Rough figures, taken from calculations and perturbed at random.

With the approximate dielectric-dependent hybrid + SOC functional, the valence band offset ΔE_v (positive if lower in the second layer) for BaZrxSn1−xO3 (x = 0.5)/SrxPb1−xSnO3 (x = 0.5), strained to BaSnO3 (001) works out to -0.59 eV.
In this work, the ΔE relative to the closest pair (lowest found, q = 0, d = 3.43 Å) for a Zr–N defect pair (Zr_Al–N_O) in α-Al2O3 (R-3c, No. 167) at the approximate DFT (r2SCAN) level is about 0.4 eV.
Question: For Sn on In's site next to a vacancy of P in zinc-blende InP (F-43m), what is the binding energy of the complex (positive = bound) for neutral defects in approximate hybrid DFT (HSE06)? Answer: 1.27 eV.
Approximate DFT (r2SCAN) | a Sn–Mn defect pair (Sn_Ga–Mn_Ga) in hexagonal GaN | binding energy of the complex (positive = bound) for Mn_Ga^× + Sn_Ga^• → (Mn_Ga–Sn_Ga)^• | 0.2 eV
The table lists the approximate hybrid DFT (HSE06) interfacial segregation energy relative to bulk In0.25Ga0.75N for In0.25Ga0.75N on (0001) GaN with Se substitution for N at the interface (sheet concentration of 2.85×10¹⁴ atoms/cm²) as -0.2 eV.
The approximate r2SCAN with HSE06 band edges number for the φ_Bn of the ZrMo2–Ge (111) interface (remark: this method failed its lab check) is about 0.68 eV.
Q: What is the approximate r2SCAN (VASP, relaxed) segregation energy E_seg from the bulk for Ga for Ge in the film (site 11, with 8 Ti and 1 Ge as neighbours) at a contact of amorphous Ti0.50Ge0.50 on Ge, sample 1? A: about 0.56 eV.
The approximate HSE06 + SOC value of the conduction band offset ΔE_c (positive if lower in the first layer) for ZnO/MgxZn1−xO (x = 0.3125), strained to In0.25Al0.75N (0001) is 0.17 eV.
Density functional theory with approximate HSE06 + SOC puts the segregation energy E_seg from the bulk for a substitutional gallium impurity at the amorphous-Ti0.50Si0.50-on-Si contact (sample 7, atomic plane 2, Si site 2, first shell of 1 Ti and 4 Si) at -0.86 eV.
